Estimated by a model fitted to DFT

Task: estimate the estimated r2SCAN+rVV10 result for hexagonal YCo5(10-10) covered by cubic SrTl(100).
Answer: ideal work of separation 2.72 J m-2

Q: What does estimated r2SCAN+rVV10 give for the Cu3Au(111)/delafossite-type PdCoO2(01−11) interface (remark: this method has passed no lab check, and failed one on pairs that react)?
A: The ideal work of separation is 2.03 J m-2.

Q: What does estimated r2SCAN+rVV10 give for orthorhombic Nb2C(201) covered by cubic TiC(100)?
A: The ideal work of separation is 3.78 J m-2.

Q: What does estimated r2SCAN+rVV10 give for P63/mmc V2GaC(0001) on I-42m NiSi3P4(102) (remark: this method failed a lab check: work of separation)?
A: The ideal work of separation is 3.64 J m-2.

Task: estimate the estimated r2SCAN+rVV10 result for tetragonal CuAlTe2(001) covered by cubic LuIr2(100) (remark: this method failed a lab check: work of separation).
Answer: ideal work of separation 2.22 J m-2

Task: estimate the estimated r2SCAN+rVV10 result for cubic YbPd(111) covered by cubic ScPd3(100).
Answer: ideal work of separation 3.05 J m-2

Q: What does estimated r2SCAN+rVV10 give for TiO2(110) [P4_2/mnm] covered by tetragonal CoPt(001) (remark: this method failed a lab check: work of separation)?
A: The ideal work of separation is 1.54 J m-2.

Q: What does estimated r2SCAN+rVV10 give for P6/mmm AlB2(10-12) on I4/mmm Pt2Si(101)?
A: The ideal work of separation is 2.63 J m-2.

Q: What does estimated r2SCAN+rVV10 give for hexagonal InN(11-20) covered by cubic Ti3AlC(100) (remark: this method failed a lab check: work of separation)?
A: The ideal work of separation is 3.24 J m-2.

Task: estimate the estimated r2SCAN+rVV10 result for cubic TiTc(110) covered by orthorhombic Nb2B3(111).
Answer: ideal work of separation 4.35 J m-2

Task: estimate the estimated r2SCAN+rVV10 result for tetragonal Zr3Ge(100) covered by orthorhombic CrB4(101).
Answer: ideal work of separation 3.78 J m-2

Q: What does estimated r2SCAN+rVV10 give for rhombohedral PdCoO2(0001) covered by cubic Cu(110)?
A: The ideal work of separation is 4.22 J m-2.

Task: estimate the estimated r2SCAN+rVV10 result for Pmmn TaNi3(010) on R-3m RbHoS2(0001) (remark: this method failed a lab check: work of separation).
Answer: ideal work of separation 0.46 J m-2

Task: estimate the estimated r2SCAN+rVV10 result for hexagonal CdSe(0001)B covered by trigonal SrMg2As2(0001).
Answer: ideal work of separation 0.89 J m-2

Task: estimate the estimated r2SCAN+rVV10 result for Im-3m Ir3Ge7(110) on I41/amd Mo2N(101).
Answer: ideal work of separation 4.33 J m-2

Q: What does estimated r2SCAN+rVV10 give for Pm-3m ScPd3(100) on P21/m ZrSe3(001) (remark: this method failed a lab check: work of separation)?
A: The ideal work of separation is 1.88 J m-2.

Task: estimate the estimated r2SCAN+rVV10 result for orthorhombic NdRhO3(100) covered by rhombohedral LaAlO3(10-14).
Answer: ideal work of separation 3.54 J m-2

Q: What does estimated r2SCAN+rVV10 give for R-3m RbYS2(10-14) on Fm-3m Mg2Si(111)?
A: The ideal work of separation is 0.62 J m-2.

Task: estimate the estimated r2SCAN+rVV10 result for orthorhombic Ca2SnO4(111) covered by orthorhombic Ni3B(010) (remark: this method failed a lab check: work of separation).
Answer: ideal work of separation 1.8 J m-2

Task: estimate the estimated r2SCAN+rVV10 result for P6/mmm NdGa2(0001) on C2/m Ni3Sn4(001).
Answer: ideal work of separation 2.44 J m-2

Task: estimate the estimated r2SCAN+rVV10 result for tetragonal CaHBr(001) covered by tetragonal Y2BiO2(001) (remark: this method failed a lab check: work of separation).
Answer: ideal work of separation 0.47 J m-2

Task: estimate the estimated r2SCAN+rVV10 result for rhombohedral KLuS2(0001) covered by orthorhombic Mo2C(101) (remark: this method failed a lab check: work of separation).
Answer: ideal work of separation 0.5 J m-2

Q: What does estimated r2SCAN+rVV10 give for orthorhombic Sn2S3(001) covered by trigonal CaMg2As2(0001)?
A: The ideal work of separation is 0.47 J m-2.

Q: What does estimated r2SCAN+rVV10 give for cubic ZnS(110) covered by cubic TiRe(111) (remark: this method failed a lab check: work of separation)?
A: The ideal work of separation is 2.25 J m-2.

Q: What does estimated r2SCAN+rVV10 give for orthorhombic Mo2C(010) covered by cubic Mo(110)?
A: The ideal work of separation is 5.02 J m-2.

Q: What does estimated r2SCAN+rVV10 give for cubic Sc4C3(100) covered by cubic ZrN(100) (remark: this method failed a lab check: work of separation)?
A: The ideal work of separation is 2.7 J m-2.

Q: What does estimated r2SCAN+rVV10 give for P63/mmc Hf(0001) on I-42m Cu2CdGeTe4(103) (remark: this method failed a lab check: work of separation)?
A: The ideal work of separation is 2.7 J m-2.

Task: estimate the estimated r2SCAN+rVV10 result for Im-3m Nb(100) on I4/mmm HfH2(112).
Answer: ideal work of separation 3.57 J m-2

Q: What does estimated r2SCAN+rVV10 give for tetragonal Pt2Si(100) covered by cubic Pd3Sn(100)?
A: The ideal work of separation is 3.45 J m-2.

Q: What does estimated r2SCAN+rVV10 give for P-6m2 TaN(10-11) on Pm-3m LuPd(110)?
A: The ideal work of separation is 3.13 J m-2.

Q: What does estimated r2SCAN+rVV10 give for the Ce(001)/WC-terminated ζ-Fe2N-type W2C(110) interface (remark: this method has passed no lab check, and failed one on pairs that react)?
A: The ideal work of separation is 4.1 J m-2.

Q: What does estimated r2SCAN+rVV10 give for cubic Li(100) covered by cubic HfIr3(100)?
A: The ideal work of separation is 3.55 J m-2.